Approximate values: calculated results with some random noise added.

Note on a pair made of a missing indium atom and aluminum substituting for gallium in IGZO (InGaZnO4) (P2/m, monoclinic, long-range-ordered alloy) (remark: the host may rearrange around Al_Ga–v_In(0); Al_Ga–v_In(-2) can rearrange into a lower defect; Al_Ga–v_In can rearrange into a lower defect): transition level above valence band (0/-2) with approximate HSE06 is about 1.01 eV.
The approximate HSE06 result for the transition level above valence band (+1/0) of a pair made of nickel at an interstitial site and a substitutional aluminum impurity in diamond cubic silicon (remark: at or just beyond a band edge in HSE06) is about 0.0 eV.
According to approximate HSE06, the transition level above valence band (-1/-2) for a pair made of a missing molybdenum atom and nitrogen substituting for sulfur in 2H-molybdenum disulfide (P6_3/mmc, hexagonal) (remark: N_S–v_Mo(-1) can rearrange into a lower defect; the host may rearrange around N_S–v_Mo(-2); N_S–v_Mo can rearrange into a lower defect) equals about 1.10 eV.
This section concerns a pair made of hydrogen at an interstitial site and tin substituting for hafnium in m-hafnium oxide, whose transition level above valence band (+1/-1) in approximate HSE06 is 4.14 eV.
In this work, the transition level above valence band (+5/+4) for a pair made of hafnium substituting for aluminum and carbon substituting for oxygen in α-alumina (remark: C_O–Hf_Al(+5) may not be converged; C_O–Hf_Al(+4) may not be converged; the host may rearrange around C_O–Hf_Al(+4); the host may rearrange around C_O–Hf_Al(+5)) at the approximate PBE0 level is 1.08 eV.
For carbon substituting for aluminum in sapphire (alumina), the transition level above valence band (+2/+1) at the approximate PBE0 level of theory is about 0.8 eV.
The approximate r2SCAN result for the transition level above valence band (0/-1) of a pair made of magnesium substituting for aluminum and magnesium substituting for aluminum in w-aluminum nitride is about 0.19 eV.
The approximate HSE06 data give the transition level above valence band (+3/+2) for a pair made of tungsten substituting for indium and fluorine substituting for oxygen in IGZO (InGaZnO4) (P2/m, monoclinic, long-range-ordered alloy) as 2.31 eV.
According to approximate r2SCAN, the transition level above valence band (+2/+1) for Mg on Si's site next to a vacancy of C in 4H-SiC (P63mc) (remark: at or just beyond a band edge in HSE06) equals about -0.08 eV.
The approximate HSE06 result for the transition level above valence band (+1/0) of a pair made of magnesium substituting for gallium and iron substituting for gallium in β-gallium oxide (C2/m, monoclinic) is 0.53 eV.
